Estimated by a model fitted to DFT

Calculations on the Zn_Si–Cl_C pair in 4H-SiC (space group No. 186) with ML-estimated DFT-HSE06 yield a binding energy (positive if they attract) (Fermi level at the conduction band's bottom) of 1.63 eV.
Calculations on the V_Ca–Be_Ca pair in cubic CaF2 with surrogate DFT-HSE06 yield a binding energy (positive if they attract) (Fermi level at the conduction band's bottom) of -0.98 eV.
With ML-DFT-r2SCAN, we obtain for migration of the Mn interstitial in monoclinic ZrO2 (q=0) a migration barrier of 2.35 eV.
Calculations on the Mn_i–Pd_Si pair in diamond cubic Si (space group No. 227) with ML-DFT-HSE06 yield a binding energy (positive if they attract) (Pd_Si(0) + Mn_i(+2) → Pd_Si–Mn_i(+2)) of 0.93 eV.